{"compound": "AuSn4(010)/MgMoN2(10-12) contact", "method": "ML-r2SCAN+rVV10 with HSE06 band edges", "remark": "this method failed a lab check", "electron barrier [eV]": 1.1}